Machine-learning estimates, not calculations

alpha-quartz SiO2 (space group P3221), Ca at a Si site next to Se on the O site by ML-predicted HSE06 → binding energy (positive if they attract) (Ca_Si(-1) + Se_O(0) → Ca_Si–Se_O(-1)) 2.37 eV
cubic Sc2O3 (space group Ia-3), nearest-neighbor pair of N replacing an O atom and Mo substituting for Sc by ML-HSE06 → energy gain upon Mo_Sc(+2) + N_O(-1) → Mo_Sc–N_O(+1) 1.63 eV
bixbyite Y2O3, K_Y-W_Y complex by ML-HSE06 → fixed-charge binding energy for K_Y(-1) + W_Y(+3) → K_Y–W_Y(+2) 1.32 eV
diamond-cubic Ge (space group Fd-3m), interstitial Cl next to interstitial vanadium (V, which isn't a vacancy) by ML-DFT-HSE06 → pair binding energy (positive = bound) for (Clᵢ-vanadiumᵢ)• formed from Clᵢ× + vanadiumᵢ• 0.92 eV
wurtzite AlN (space group P63mc), nearest-neighbour configuration of Re on the Al sublattice and Be occupying one Al site by ML-predicted HSE06 → complex binding energy with E_F at the valence band's top 0.31 eV
HfZrO4 (space group Pc), nearest-neighbor pair of a zirconium atom at an interstitial site and sodium at a hafnium site, an ordered alloy by estimated HSE06 → binding energy of the pair in charge state -2 1.23 eV
3C-SiC, As on C's site next to interstitial Cl by ML-estimated HSE06 → binding energy (positive if they attract) (As_C(+1) + Cl_i(+1) → As_C–Cl_i(+2)) -0.49 eV
α-Al2O3 (space group R-3c), C_Al-O_Al complex by surrogate HSE06 → binding energy evaluated at mid-gap 2.55 eV